Estimated by a model fitted to DFT

ML-r2SCAN+rVV10 predicts that Fm-3m CoSi2(111) with a Pm-3m FeRh(110) overlayer has an ideal work of separation of 3.64 J/m². ML-r2SCAN+rVV10 predicts that C2/m BiSe2(10-1) with a Fm-3m Co2MnGa(111) overlayer (remark: this method failed a lab check: work of separation) has an ideal work of separation of 2.51 J/m². ML-r2SCAN+rVV10 gives P-6m2 WC(11-20) on P-3m1 Ba5Ta4O15(0001) (remark: this method failed a lab check: work of separation) an ideal work of separation of 1.73 J/m². ML-r2SCAN+rVV10 gives P2/c InTaO4(110) with a P-6m2 WN(0001) overlayer (remark: this method failed a lab check: work of separation) an ideal work of separation of 2.26 J/m².